{"formula": "amorphous SnInZrOx (Sn:In:Zr = 86:9:5)", "xc": "ML-r²SCAN+rVV10", "remark": "a learned potential made the glass", "modulus of elasticity in tension [GPa]": 128}
{"formula": "TiAl(101) on Ta₂O₅(111)", "xc": "ML-r²SCAN+rVV10 with HSE06 band edges", "electron injection barrier [eV]": 0.59}
{"formula": "Ba₂PbO₄(001) [I4/mmm] covered by Au(111) [Fm3̄m]", "xc": "ML-r²SCAN+rVV10", "remark": "this method failed a lab check", "ideal work of separation (W_sep) [J/m^2]": 0.78}
{"formula": "interface of SrZrₓHf₁₋ₓO₃ (x = 0.25) with PbZrO₃, strained to BaTiO₃ (001)", "xc": "an ML model of a dielectric-dependent hybrid+SOC", "remark": "this method failed a lab check", "CBM of PbZrO₃ relative to SrZr₀.₂₅Hf₀.₇₅O₃ [eV]": -1.73}
{"formula": "amorphous Ge15Ga6Te73Se6", "xc": "ML-r²SCAN+D3", "remark": "a learned potential made the glass", "predicted band gap excluding tail states [eV]": 0.97}
{"formula": "NiPtSb6", "sg": "C2/m", "xc": "ML-r2SCAN", "predicted VBM–CBM gap [eV]": 0.00}
{"formula": "Ac2 Ga2 In3 O15 Pr3", "sg": "Pnma", "case": "300 K", "xc": "ML-r2SCAN", "isotope-pure lattice thermal conductivity (LTC) [W m-1 K-1]": 2.29}
{"formula": "Cd1 Mg2 Te3(010) surface", "sg": "Cc", "xc": "ML-r²SCAN+rVV10", "VBM depth below vacuum [eV]": 5.99}